Surrogate-model predictions

## wurtzite AlN, Si on N's site next to Y on Al's site
estimated HSE06 results
remark: shallow levels aren't counted
ε(+4/+3) above the valence band maximum: 0.46 eV

## zinc-blende InP, vacant In site next to Te occupying one P site
estimated HSE06 results
remark: shallow levels aren't counted
charge transition level (-1/-2) below the conduction band minimum: 0.64 eV

## theta-Al2O3, nearest-neighbour configuration of Na on the Al sublattice and the N_O substitutional defect
ML-estimated HSE06 results
remark: shallow levels aren't counted
transition level above valence band (+3/+2): 0.82 eV

## wurtzite ZnO (P63mc), complex of the V_O defect and the Li interstitial at nearest-neighbour separation
ML-predicted HSE06 results
binding energy (positive if they attract) (v_O(+2) + Li_i(+1) → v_O–Li_i(+3)): -0.88 eV

## SiO2, +3 state of I_O with a neighbouring V_O, α-quartz
ML-predicted HSE06 results
migration barrier: 3.85 eV

## β-Ga2O3, C_O substitutional defect and Y at a site normally held by Ga side by side
ML-HSE06 results
remark: shallow levels aren't counted
thermodynamic charge transition level (+4/+3) from the valence band: 2 eV

## 3C-SiC, Be replacing a Si atom beside Au on the C site
ML-HSE06 results
neutral binding energy: 3.47 eV

## CuAu-I ordered InGaAs2 (P-4m2), Sb on Ga's site next to interstitial Cr, an ordered alloy
ML-HSE06 results
fixed-charge binding energy (q = +2): -0.26 eV